# Approximate values from a learned model

cubic Pd2TiZn (Fm-3m, no. 225) | ML-r²SCAN | volume-normalised absorption cross-section of a small spherical particle in water over 700–1350 nm 7.3 μm²/μm³